Formula & Symmetry & Functional & Imaginary part of the dielectric constant due to interband transitions at 1 eV \\
\hline
Pt4AgSn & P4/mmm & ML-r2SCAN & 26.9 \\
Al9 La8 Pd3 Y4 & No. 123 & ML-r2SCAN & 39.6 \\